Machine-learning estimates, not calculations

polar orthorhombic HfO2, Ti_Hf substitution paired with a Li interstitial by estimated HSE06 -> pair binding energy at total charge +2 0.33 eV